Learned estimates of DFT results for real and hypothetical materials (not simulated directly)

Q: What does ML-r2SCAN give for a Zr₃Sr electrode on a-Al₂O₃ (remark: a learned potential made the glass; this method failed a lab check)?
A: The effective work function is 3.26 eV.

Q: What does ML-r2SCAN give for a Nb₃Pb electrode on a-SiO₂ (remark: a learned potential made the glass; this method failed a lab check)?
A: The effective work function is 4.22 eV.

Q: What does ML-r2SCAN give for a FePd electrode on a-SiO₂ (remark: a learned potential made the glass; this method failed a lab check)?
A: The effective work function is 4.53 eV.

Task: estimate the ML-r2SCAN result for an IrSr electrode on a-ZrO₂, with 7 O/nm² at the interface (remark: a learned potential made the glass; this method failed a lab check).
Answer: effective work function 3.70 eV

Task: estimate the ML-r2SCAN result for a crystalline Al₃Pt electrode on a-ZrO₂ (remark: a learned potential made the glass; this method failed a lab check).
Answer: effective work function 3.61 eV

Task: estimate the ML-r2SCAN result for a CaPt electrode on a-SiO₂ (remark: a learned potential made the glass; this method failed a lab check).
Answer: effective work function 3.05 eV

Q: What does ML-r2SCAN give for a crystalline W₃Os electrode on a-HfO₂ (remark: a learned potential made the glass; this method failed a lab check)?
A: The effective work function is 4.19 eV.

Task: estimate the ML-r2SCAN result for an IrRh electrode on a-ZrO₂ (remark: a learned potential made the glass; this method failed a lab check).
Answer: effective work function 4.81 eV